Approximate values: calculated results with some random noise added.

With approximate r2SCAN+rVV10 with HSE06 band edges, the hole barrier from the lower sheet into the upper for a SiH/HfNCl heterobilayer (remark: this method failed a lab check: barrier for holes) is -1.68 eV.
The table lists the approximate dielectric-dependent hybrid + SOC hole barrier from the first layer into the second for SrZrO3/La0.5Bi0.5Sc0.75Lu0.25O3 on LaScO3(001) as about -1.40 eV.
With exchange and correlation described by approximate r²SCAN, the segregation energy at the deepest site for Al alloyed with Zn (T = 850 K) is about -0.4 eV.
Within approximate HSE, the segregation energy (from the interior of Al0.25Ga0.75As) for interstitial Cu at the Al0.25Ga0.75As/GaAs(001) interface (1.56·10¹⁴ at./cm²) comes to about -0.03 eV.
Turning to the AlxGa1−xAs (x = 0.3125)–In0.375Ga0.625As0.5625P0.4375 heterointerface, strained to GaAs (110), the approximate HSE06 + SOC electron barrier from the first layer into the second amounts to -0.32 eV.
In approximate r2SCAN+rVV10 with HSE06 band edges, the electron barrier from the lower sheet into the upper associated with In2Se3-tet on PtSeTe is about -0.4 eV.
Next is Hf(0001) on a rock salt-type CaO(001) substrate (remark: this method failed a lab check: a work of adhesion's change between two substrates), where approximate r2SCAN+rVV10 puts the work of separation at about 0.80 J/m².
For the GaP1−xSbx (x = 0.375)–GaAs heterointerface, strained to GaAs (001), the hole barrier from the first layer into the second at the approximate HSE06 + SOC level of theory is 0.23 eV.
The approximate HSE prediction for the binding energy (positive if they attract) (Fermi level at the conduction band's bottom) of the Va_C–H_i complex in 4H-SiC (P63mc, No. 186) is 0.6 eV.
[approximate r²SCAN] The vacancy formation energy for the Al–vacancy pair moving on the Rh sublattice in fcc Rh is 2.42 eV.
For a system consisting of the Zn–vacancy pair moving on the W sublattice in bcc W, the approximate r²SCAN solute-vacancy binding energy (positive if they attract) is 0.3 eV.
In approximate r²SCAN, the migration barrier (along [0 0 1]) associated with interstitial In (In_i) diffusion in zircon-type ZrSiO4 (+3 charge state) is 0.7 eV.
Q: What is the approximate r²SCAN migration barrier (in all three dimensions) for the N–vacancy pair moving on the O sublattice in corundum Al2O3 (-1 charge state) (remark: At the highest saddle the closed shell isn't the lowest electronic state)? A: 5.4 eV.
